Sc$_2$Ga$_3$In$_4$Ge$_2$ (Cmmm, orthorhombic) by ML-r²SCAN → rms Fermi velocity 7.42 ×10⁵ m/s
CaY2Se4 (I-42d) by ML-r2SCAN+rVV10 and r2SCAN → largest longitudinal e 0.38 C/m²
terbium tantalate (I4$_1$/amd, tetragonal) by ML-r²SCAN → electron mass (in the ab plane) 0.93 m_e
FeCo4Al8 (C2/m) by ML-r²SCAN → size of the spin polarisation at Fermi level 1.0 %
SrZrV$_3$As$_2$O$_{14}$ (P2$_1$, monoclinic) by ML-r²SCAN → lead of parallel spins over the best other order -2 meV per magnetic atom
Ni$_2$AlGe$_2$ (C2/m, monoclinic) by ML-r²SCAN → interband ε2 (3 eV) 15.4
Sc2InAl2 (Cmmm) by ML-r²SCAN (remark: probably metallic, and in good metals electrons carry most of the heat) → minimum lattice thermal conductivity 1.00 W/(m K)
SnV$_2$(WO$_4$)$_3$ (Imma, orthorhombic) by ML-r2SCAN+U → volume 11.8 Å³ per atom